Read every value below as a machine-learned estimate of what the stated method would give, not as a calculation or measurement. Some random noise has been added.

The value we adopt for the ML-r²SCAN interface segregation energy (referenced to the dopant inside the semiconductor, negative if the best interface site attracts it) of Cu (fcc) on Ge(001) with a single Mg atom replacing Ge at the interface (remark: an idealized interface) is about -1.69 eV.
Within the ML-r²SCAN approximation, the bulk-to-interface segregation energy for an interface between MoNi3 and Si(110) containing substitutional As on the Si site (remark: an idealized interface) takes the value about -0.4 eV.
Result for the C_i–Pt_Ga pair in gallium phosphide, ML-HSE level, binding energy (positive if they attract) (between neutral defects): 1.7 eV.
Going by ML-r²SCAN, the separation energy per unit area (after relaxation, impurity kept on the side that minimizes the energy) for the Ta(110)/ZrO2(001) (tetragonal zirconia type) interface with 11.6 atoms/nm² of S (remark: not checked against measurements) should be about 0.21 J/m2.
Based on ML-HSE, the complex binding energy (neutral pair from neutral constituents, energy released on pairing) for a complex of an As dopant on a B site and Li at an interstitial site in h-boron nitride is estimated at 2.1 eV.
ML-r²SCAN predicts the dopant segregation energy for a single Zn atom replacing Si sitting between the Rh3Se8 film and the Si(001) surface (remark: an idealized interface) to be -1.7 eV.
[ML-HSE] The E_bind (neutral pair from neutral constituents, positive = bound) for a Co–Y defect pair (Coᵢ–Y_Si) in Si is 1.9 eV.
If ML-HSE is used for an As atom occupying a Si lattice site adjacent to a Cr interstitial in zircon-type ZrSiO₄, the resulting association energy (positive means attraction) for neutral defects is 0.5 eV.
For reference, the ML-r²SCAN interface segregation energy (lowest-energy interface site minus semiconductor bulk site) for Ge substituting for Si at the Si(111) face beneath a layer of ScRu (remark: an idealized interface) is about -0.07 eV.
The value we adopt for the ML-r²SCAN segregation energy (energy change on moving the dopant from inside the semiconductor to its most stable interface site) of Zn occupying one Si site where Hf5Ge3 meets Si(110) (remark: an idealized interface) is about -2.4 eV.
Within ML-HSE, the Eb for neutral pair from neutral constituents (energy released on pairing) for V_O–Ti_i in zircon-type ZrSiO4 comes to about 2.22 eV.
The ML-r2SCAN+rVV10 value of the relaxed film-substrate work of separation for Al(001) bonded to Al2O3(0001) (corundum type) with S impurities at 8.2e14 cm⁻² in between (remark: this method failed a lab check: a work of adhesion's change between two substrates) is 1.1 J/m2.
The predicted relaxed separation work (lower of the values for leaving the impurity on the film or on the substrate) for the Cu(001)/valentinite-type Sb2O3(100) boundary decorated with B at a dose of 9.8e14 cm^-2 (remark: not checked against measurements), using ML-r²SCAN, is 0.5 J/m2.
For the Cu interstitial at the interface of SiGe(110) with an overlayer of NiSi2 (remark: an idealized interface), the ML-r²SCAN segregation energy per atom (most stable interface position minus a position inside the semiconductor) is -1.2 eV.
ML-r²SCAN puts the relaxed work of separation (impurity left on the energetically preferred surface) for the In(101)/ZrO2(111) (baddeleyite type) stack with 1.1e15 atoms/cm² of N between the layers (remark: not checked against measurements) at 0.28 J/m2.
We report the ML-r²SCAN relaxed work of separation (impurity left on the energetically preferred surface) for Ga2O3(100) (β-gallia type) coated with Cu(111), with C impurities at 5.7e14 cm⁻² at the boundary (remark: not checked against measurements) as 0.1 J/m2.
